Estimates for ideal, clean interfaces

{"formula": "Cu₃Au(111)–SrMoO₄(001) interface", "xc": "surrogate r2SCAN+rVV10", "remark": "this method failed a lab check: a work of adhesion's change between two substrates", "work of separation [J/m²]": 0.6}
{"formula": "Cr₂AlC(0001)/MgF₂(110) junction", "xc": "surrogate r2SCAN+rVV10", "remark": "this method failed a lab check: work of separation", "work of separation [J/m²]": 0.7}
{"formula": "Pr₂O₂Te(103)/ZrS₃(001) junction", "xc": "surrogate r2SCAN+rVV10", "work of separation [J/m²]": 0.5}
{"formula": "hexagonal MoTe₂(0001)/CsH(100) junction", "xc": "surrogate r2SCAN+rVV10", "work of separation [J/m²]": 0.3}